These calculated values have been blurred a little, so none is exact

| Formula | Space group | System | Functional | Acceptor ionization energy (−/0) [eV] |
|---|---|---|---|---|
| monoclinic HfO2 | P21/c | N_O–F_O complex | approximate hybrid DFT (HSE06) | 5.38 |